{"formula": "HfSe4", "sg": "P4/mcc", "xc": "ML-r2SCAN+rVV10", "formation energy [eV atom⁻¹]": -0.89}
{"formula": "LaAg5Ga2", "sg": "Immm", "xc": "ML-DFT-r2SCAN", "formation energy [eV atom⁻¹]": -0.20}
{"formula": "Zr6GaCo2Os3", "sg": "P-4m2", "xc": "ML-DFT-r2SCAN", "formation energy [eV atom⁻¹]": -0.48}
{"formula": "Zn2Ni2Br5", "sg": "Pca21", "xc": "ML-r2SCAN+U", "formation energy [eV atom⁻¹]": -0.67}